Estimates, from a fitted model

For each compound: ML-estimated average volume per atom [Å³/atom]; ML-estimated incompressibility [GPa]
Ba<sub>3</sub>Ta<sub>0.05</sub>Nb<sub>0.95</sub>MoO<sub>8.5</sub> 15.26 69
TlVH<sub>2</sub>O<sub>3</sub> 12.39 36
Rb<sub>3</sub>SiTe<sub>3</sub> 40.3 14
CdSe<sub>3</sub>N<sub>3</sub>O<sub>2</sub> 18.62 22
VRuN 10.63 280
Ga<sub>3</sub>H<sub>3</sub>O<sub>13</sub>Pr<sub>2</sub>Si<sub>2</sub> 10.81 120
CsNaF<sub>3</sub> 18.18 26
cubic Rb<sub>2</sub>AgBiCl<sub>6</sub> (Fm-3m) 30.5 27
NdH7CSe2NO8 11.14 32
Al<sub>2</sub>H<sub>6</sub>C<sub>3</sub>P<sub>3</sub>O<sub>9</sub> 11.14 27
CaPtP 19.54 110
KSm(MoO4)2 15.06 61
IrS<sub>3</sub>Br<sub>11</sub> 30.3 11
Ca<sub>3</sub>BCNF<sub>2</sub> 14.96 68
BaMoS<sub>3</sub> 22.8 54
Ba<sub>2</sub>LaO<sub>6</sub>Ta 16.06 130